| crystal | symmetry | method | result |
|---|---|---|---|
| SbGeF6 | P-1 | ML-r2SCAN+rVV10 | highest longitudinal phonon frequency at gamma 634 cm-1 |
| triclinic C22H30YO4 | P-1 | ML-r2SCAN+rVV10 | elastic constant (C11) 21 GPa |
| orthorhombic Fe2Ni6P3 | Ibam | ML-r2SCAN meta-GGA | absorption of a small sphere in water (700 to 1350 nm) 4.85 μm²/μm³ |
| monoclinic K5IBr4 | C2/m | ML-r2SCAN with spin–orbit coupling | valence spin splitting 0.00 meV |